# Learned estimates of DFT results for known or invented materials (not first-principles results)

Ir2RuTe4 [Fd-3m, No. 227] by ML-r2SCAN => electron-phonon resistivity at 300 K 76 μΩ cm
V (110) coating on scheelite-type SrMoO4 (112) by ML-r2SCAN+rVV10 with HSE06 band edges => n-type Schottky barrier height 0.73 eV